Cs2ScW3O12 (#166) by ML-DFT-HSE06 → predicted E_gap 0.00 eV
Sc8Ga23IrO48 (P1) by ML-DFT-HSE06 → predicted E_gap 2.98 eV